Formula & Space group & Theory & Maximum TSM electromechanical coupling k² [%] \\
\hline
La$_{2}$TiO$_{5}$ & C2 & ML-r2SCAN meta-GGA & 1.9 \\